A fitted model's guesses for known or invented materials (not first-principles results):

ML-r²SCAN gives the molybdenum–titanium anti-site defect pair in orthorhombic Ti<sub>6</sub>MoCo<sub>5</sub> (Cmmm, No. 65) (charge: 0) an energy to exchange two nearby atoms of 0.35 eV. ML-r²SCAN predicts that the selenium–zinc anti-site defect pair in trigonal zinc(II) selenide (P3<sub>1</sub>21, No. 152) (charge: 0) has an energy to exchange two nearby atoms of 4.75 eV. ML-r²SCAN gives the mercury–beryllium anti-site defect pair in triclinic HgCd<sub>2</sub>BeO<sub>4</sub> (P1, No. 1) (charge: 0) an energy to exchange two nearby atoms of 1.10 eV. ML-r²SCAN gives Rh and Si on each other's sites in Nb4RhSi (P4/mcc) (charge: 0) an energy to exchange two nearby atoms of 0.37 eV. ML-r²SCAN gives the boron–beryllium anti-site defect pair in rhombohedral FrBe<sub>2</sub>(BO<sub>3</sub>)F<sub>2</sub> (R-3c, No. 167) (charge: 0) an energy to exchange two nearby atoms of 1.63 eV. ML-r²SCAN gives the bismuth–holmium anti-site defect pair in tetragonal HoBi<sub>2</sub>O<sub>4</sub>Cl (P4/mmm, No. 123) (charge: 0) an energy to exchange two nearby atoms of 0.86 eV. ML-r²SCAN predicts that the carbon–molybdenum anti-site defect pair in orthorhombic Ni<sub>4</sub>Mo<sub>3</sub>C (Pmma, No. 51) (charge: 0) has an energy to exchange two nearby atoms of 5.43 eV. ML-r²SCAN gives the lithium–rhodium anti-site defect pair in tetragonal LiCo<sub>2</sub>Rh (P4mm, No. 99) (charge: 0) an energy to exchange two nearby atoms of 0.11 eV. ML-r²SCAN predicts that the cobalt–antimony anti-site defect pair in rhombohedral Co<sub>3</sub>Sb<sub>2</sub>S<sub>2</sub> (R-3m, No. 166) (charge: 0) has an energy to exchange two nearby atoms of 4.63 eV. ML-r²SCAN predicts that the oxygen–magnesium anti-site defect pair in trigonal BaMgMn<sub>2</sub>O<sub>6</sub> (P-31m, No. 162) (charge: 0) has an energy to exchange two nearby atoms of 7.81 eV. ML-r²SCAN gives the cobalt–silicon anti-site defect pair in tetragonal Nb<sub>4</sub>CoSi (P4/mcc, No. 124) (charge: 0) an energy to exchange two nearby atoms of 0.07 eV. ML-r²SCAN predicts that the silicon–barium anti-site defect pair in trigonal BaSr<sub>2</sub>MgSi<sub>2</sub>O<sub>8</sub> (P-3m1, No. 164) (charge: 0) has an energy to exchange two nearby atoms of 7.99 eV.